Per our discussion, Sr2SbNbO8 has an ML-estimated elastic modulus of 118 GPa. Per our discussion, Si0.28Ge0.72 has an ML-estimated Debye temperature of 408 K. Per our discussion, CsI0.94Br0.06 has an ML-estimated elastic constant C44 of 6.6 GPa. Per our discussion, SmHgF4 has an ML-estimated high-frequency dielectric constant of 2.59. Per our discussion, GdS2 (space group P4/nmm) has an ML-estimated formation enthalpy of -1.8 eV/atom. Per our discussion, Ba3AlSb3 has an ML-estimated lattice thermal conductivity of 0.9 W/(m K).